These calculated values have been blurred a little, so none is exact

Ta hopping between interstitial positions in ZnTe (charge state +2, unpaired electrons: 3) was studied in approximate HSE06 (remark: The search reached its limit of time before it had tried every likely hop, so a lower path is likelier than usual; If the spin changes on the way, to 1 unpaired electrons, the barrier in r2SCAN could be as low as 1.74 eV), where its 3D migration barrier equals 1.58 eV. Migration of the P(Si)–Vac(Si) pair in 4H-SiC [P63mc, No. 186] (charge state -2, unpaired electrons: 1) was studied in approximate r2SCAN, where its migration energy for two-dimensional diffusion in the (0 0 1) plane equals 3.23 eV.